ML estimates for known or invented materials

When AgBAl4Se8 in C2 is calculated with ML-r²SCAN and r²SCAN+rVV10, the ε(0) is 8.
When NiSO$_4$ (nickelous sulfate) in Cmcm is calculated with ML-r²SCAN+U and HSE06, the ε(0) is 6.4.
We ran ML-r²SCAN+U and HSE06 on α-Fe$_2$O(PO$_4$) and found that its ε(0) is 12.
We ran ML-r²SCAN and HSE06 on Sc$_3$AlSiH$_2$O$_9$ in R3m and found that its ε(0) is 10.
When BaAgPoF in P4/nmm is calculated with ML-r²SCAN+rVV10 and HSE06, the ε(0) is 14.
When BaAu$_3$GaS$_4$ in P2$_1$2$_1$2$_1$ is calculated with ML-r²SCAN and r²SCAN+rVV10, the ε(0) is 12.
When La$_3$HgInSe$_7$ in P6$_3$ is calculated with ML-r²SCAN and HSE06, the ε(0) is 19.
We ran ML-r2SCAN on Ga$_2$ErSbO$_6$ in Fm$\bar{3}$m and found that its ε(0) is 46.
When La2YTaO7 in Imma is calculated with ML-r2SCAN, the ε(0) is 34.
We ran ML-r²SCAN+U, with HSE06's ε∞ on Sr$_3$CuP$_3$O$_7$ in R$\bar{3}$m and found that its ε(0) is 10.
When Ga$_3$NiAlS$_7$ in P6$_3$ is calculated with ML-r²SCAN and HSE06, the ε(0) is 9.
We ran ML-r²SCAN+U, with HSE06's ε∞ on Ga$_{15}$O$_{16}$ in P1 and found that its ε(0) is 11.
When HgMgSi$_2$As$_4$ in P$\bar{1}$ is calculated with ML-HSEsol, the ε(0) is 14.
We ran ML-r²SCAN+U and HSE06 on Ca2NiAt4O10Cl2 in P-1 and found that its ε(0) is 13.
We ran ML-r²SCAN and r²SCAN+rVV10 on Mg$_3$BiN in P6$_3$/mmc and found that its ε(0) is 27.
We ran ML-r2SCAN on Zr$_3$SO$_8$ in P1 and found that its ε(0) is 17.
We ran ML-r2SCAN on Hg$_2$PbS$_4$ in Pnma and found that its ε(0) is 22.
We ran ML-r²SCAN and r²SCAN+rVV10 on Mg2V8Zn2S11 in P-4m2 and found that its ε(0) is 11.
We ran ML-r²SCAN+U and HSE06 on Mg$_5$V$_2$Cu$_2$NiO$_{13}$ in P2$_1$/c and found that its ε(0) is 10.
We ran ML-r²SCAN and r²SCAN+rVV10 on In$_2$SnOS$_2$ in P$\bar{1}$ and found that its ε(0) is 33.
When Ba3Li13Ge2As6N3 in C2/m is calculated with ML-r²SCANh, the ε(0) is 17.
We ran ML-r²SCAN+U and HSE06 on Mg$_2$Mo$_7$WO$_{24}$ in P1 and found that its ε(0) is 14.
We ran ML-r2SCAN on Sn$_3$MoO$_6$ in R3 and found that its ε(0) is 19.
We ran ML-r²SCAN+U and HSE06 on NiAu$_2$ZrO$_4$ in C2/c and found that its ε(0) is 13.